Machine-learning estimates, not calculations

formula	symmetry	system	method	binding energy for K_Ga(+1) + Si_Ga(+1) → K_Ga–Si_Ga(+2) [eV]
wurtzite GaN	P63mc	Si substituting for Ga next to substitutional K on the Ga site	estimated HSE06	0.28